formula & space group & case & functional & remark & result \\
\hline
In$_{0.8125}$Ga$_{0.1875}$As/CdSe heterojunction grown on GaAs$_{0.5}$Sb$_{0.5}$(001) & - & - & ML-HSE06 with spin–orbit coupling & this method failed a lab check & valence band offset (first layer relative to the second layer) 0.78 eV \\
ZnS & F-43m & Cu on Zn's site & ML-r2SCAN+rVV10 with HSE06 band edges & further charges may be stable & (0/−1) acceptor level above the valence band 1.31 eV \\
InCs$_{4}$I$_{5}$ & R$\bar{3}$m & - & ML-HSE06 & - & high-frequency dielectric constant ε$_{∞}$ 3.19 \\
ZrCa$_{6}$Se$_{8}$ & Fm$\bar{3}$m & - & ML-r2SCAN & - & high-frequency dielectric constant ε$_{∞}$ 5.39 \\
K4HgS4 & P42/nmc & - & ML-r2SCAN+rVV10 & - & electron effective mass m* 1.09 mₑ \\
PdHfCo (111) & P4/nmm & - & ML-r2SCAN & - & vacuum work function 4.10 eV \\
Al$_{2}$SrS$_{4}$ & Fddd & Ca$_{\mathrm{Sr}}$ center & ML-r2SCAN with HSE06 band edges & further charges may be stable & (+1/0) donor level above the valence band 0.33 eV \\
HgEu$_{2}$Li & P4/mmm & - & ML-LDA & - & shear modulus 15.4 GPa \\
LiO(10$\bar{1}$2) (P6$_{3}$/mmc) grown on AlInAs$_{2}$(100) (P$\bar{4}$m2) [zincblende (110)] & - & - & ML-r2SCAN+rVV10 with HSE06 band edges & - & valence band offset (film relative to the substrate) -1.75 eV \\
VF$_{4}$ & C2/m & - & ML-r2SCAN+U and HSE06 & - & ε$_{s}$ 5.96 \\
Al$_{2}$SrO$_{4}$ & Fd$\bar{3}$m & - & ML-r2SCAN+U & - & electron effective mass m* 0.39 mₑ \\
Ba$_{0.5}$Sr$_{0.5}$Hf$_{0.25}$Ti$_{0.75}$O$_{3}$/BiInO$_{3}$ heterojunction grown on PbHf$_{0.25}$Ti$_{0.75}$O$_{3}$(001) & - & - & an ML model of a dielectric-dependent hybrid with spin–orbit coupling & this method failed a lab check & valence band offset (first layer relative to the second layer) -0.78 eV \\
Ta$_{0.7}$La$_{0.3}$O$_{2.2}$ on a 4H-SiC substrate & - & - & ML-r2SCAN with hybrid band edges & a learned potential made the glass; this method failed a lab check & electron tunneling barrier 0.39 eV \\
C$_{14}$H$_{10}$CuN$_{6}$O$_{4}$ & Cc & - & ML-r2SCAN+rVV10 & - & formation enthalpy -0.10 eV atom⁻¹ \\
Zn$_{4}$TeSe$_{3}$ & P$\bar{4}$3m & La$_{\mathrm{Zn}}$ center & ML-HSE06 & further charges may be stable & (+1/0) donor level above the valence band 2.11 eV \\
SrGeO$_{2}$ & P$\bar{1}$ & - & ML-r2SCAN & - & average linear thermal expansivity at room temperature 13.2 ×10⁻⁶ K⁻¹ \\
C$_{13}$H$_{11}$N$_{3}$O$_{3}$ & Pc & V$_{\mathrm{O}}^{×}$ center, O-rich growth conditions & ML-r2SCAN & - & defect formation enthalpy ΔH$_{f}$ 1.48 eV \\
Cs2InBiSe4 & C2/c & - & ML-r2SCAN+rVV10 & - & estimated bandgap energy 1.89 eV \\
Al$_{3}$Fe$_{13}$ & Pm$\bar{3}$m & - & ML-r2SCAN & - & resistivity ρ at 300 K 24.2 μΩ cm \\
CuMgGe2O6 & C2/c & - & ML-HSE06 & - & estimated bandgap energy 3.68 eV \\
MnV$_{2}$O$_{6}$ & P2$_{1}$/c & - & ML-r2SCAN & - & shear modulus 59 GPa \\
C$_{15}$H$_{16}$O$_{2}$ & P2$_{1}$ & - & an ML model of an optimally tuned hybrid with spin-orbit coupling & - & estimated bandgap energy 5.75 eV \\
Ni$_{88}$B$_{12}$ glass (at.%) & - & - & ML-r2SCAN & a learned potential made the glass; the modulus is about 15% above a fully relaxed glass's & E 126 GPa \\
Ta$_{5}$ZrC$_{4}$ (20$\bar{1}$) & C2/m & - & ML-r2SCAN & - & surface energy per unit area 2.85 J/m² \\
amorphous Ge39Mo36La25 oxide & - & - & ML-r2SCAN with HSE06's shift & a learned potential made the glass; this method failed a lab check & estimated optical band gap (Tauc) 4.26 eV \\
V$_{7}$TaIn$_{24}$O$_{56}$ & Fmm2 & - & ML-HSE06 & - & estimated bandgap energy 2.88 eV \\
Hf$_{2}$Ga$_{2}$MgSe$_{8}$ & P$\bar{3}$m1 & - & ML-r2SCAN+rVV10 & - & K$_{0}$ 36.2 GPa \\
amorphous ZrO$_{2}$-HfO$_{2}$-SiO$_{2}$ (molar ratio 77:14:9) & - & - & ML-r2SCAN with HSE06's shift & a learned potential made the glass; this method failed a lab check & estimated optical band gap (Tauc) 5.18 eV \\
film of Mo(110) (Im$\bar{3}$m) on MnO$_{2}$(100) (P4$_{2}$/mnm) & - & - & ML-r2SCAN+rVV10 with HSE06 band edges & this method failed a lab check & n-type barrier height 0.15 eV \\
amorphous Zr$_{54}$Ge$_{32}$Si$_{6}$B$_{8}$ (at.%) & - & - & ML-r2SCAN & a learned potential made the glass & mass density ρ$_{m}$ 6.29 g/cm3 \\
LiSn2N3 & Cmc21 & - & ML-DD-r2SCANH & - & estimated bandgap energy 2.26 eV \\
YTiNbO6 & P21/c & - & ML-DD-r2SCANH with spin-orbit coupling & - & estimated bandgap energy 5.63 eV \\